ML-r2SCAN meta-GGA predicts that hexagonal PtSb [P63/mmc] has an absorptive part of the interband relative permittivity at 0.75 eV of 39.